Formula	Symmetry	Functional	low-frequency dielectric constant
NbVO4F2	P21/c	ML-r2SCAN+U and HSE06	36.7
lithium metavanadate (LiVO3)	R3c	ML-PBE0	24.7
gadolinium zirconate (Gd2Zr2O7)	C2/m	ML-r2SCAN and HSE06	11.1
Mg6TiMn7Tc2O19	P1	ML-r2SCAN+U, with HSE06's ε∞	14.7